Estimates for ideal, clean interfaces

Compound & Theory & Remark & Result \\
\hline
CuAu(101) on Y-ended YB2(0001) (aluminium diboride structure) & ML-r²SCAN+rVV10 & this method has passed no lab check, and failed one on pairs that react & separation work 3 J m⁻² \\
LaH$_{2}$(110) deposited on Fe(111) & ML-r²SCAN+rVV10 & - & ideal work of separation (W$_{sep}$) 1.97 J m⁻² \\
TlErS$_{2}$(0001) deposited on CaZn$_{2}$P$_{2}$(0001) & ML-r²SCAN+rVV10 & - & ideal work of separation (W$_{sep}$) 0.33 J m⁻² \\
Li$_{2}$CN$_{2}$(101) deposited on MgV$_{2}$O$_{6}$(001) & ML-r²SCAN+rVV10 & - & ideal work of separation (W$_{sep}$) 0.86 J m⁻² \\
TiSi$_{2}$(001) [Fddd] deposited on SrTl(110) & ML-r²SCAN+rVV10 & - & ideal work of separation (W$_{sep}$) 1.67 J m⁻² \\
HfSe$_{3}$(001) deposited on InAs(110) & ML-r²SCAN+rVV10 & - & ideal work of separation (W$_{sep}$) 0.25 J m⁻² \\
CoPt(100) deposited on RbI(100) & ML-r²SCAN+rVV10 & this method failed a lab check: work of separation & ideal work of separation (W$_{sep}$) 0.65 J m⁻² \\
Pna21 BiInO3(100) on Fd-3m Lu2Ti2O7(110) & ML-r²SCAN+rVV10 & - & ideal work of separation (W$_{sep}$) 1.19 J m⁻² \\
PdHg(110) deposited on ZnSnF$_{6}$(01$\bar{1}$2) & ML-r²SCAN+rVV10 & this method failed a lab check: work of separation & ideal work of separation (W$_{sep}$) 0.41 J m⁻² \\
I4/m Zr5Te4(110) on I-42m Cu2HgGeS4(110) & ML-r²SCAN+rVV10 & this method failed a lab check: work of separation & ideal work of separation (W$_{sep}$) 0.72 J m⁻² \\
La$_{2}$SiO$_{5}$(100) with a Cd(0001) overlayer & ML-r²SCAN+rVV10 & this method failed a lab check: a work of adhesion's change between two substrates & separation work 0.69 J m⁻² \\
V(111) deposited on La$_{2}$O$_{2}$Se(0001) & ML-r²SCAN+rVV10 & this method failed a lab check: work of separation & ideal work of separation (W$_{sep}$) 2.84 J m⁻² \\
Pnma PdSi(011) on P2/c ZnWO4(110) & ML-r²SCAN+rVV10 & this method failed a lab check: work of separation & ideal work of separation (W$_{sep}$) 1.99 J m⁻² \\
W$_{2}$C(010) deposited on CuInSe$_{2}$(101) & ML-r²SCAN+rVV10 & this method failed a lab check: work of separation & ideal work of separation (W$_{sep}$) 2.45 J m⁻² \\
Cmcm FeAl6(111) on P42/mnm MoO2(001) & ML-r²SCAN+rVV10 & - & ideal work of separation (W$_{sep}$) 2.34 J m⁻² \\
SrCuAs(0001) deposited on InGaZnO$_{4}$(11$\bar{2}$0) & ML-r²SCAN+rVV10 & - & ideal work of separation (W$_{sep}$) 1.19 J m⁻² \\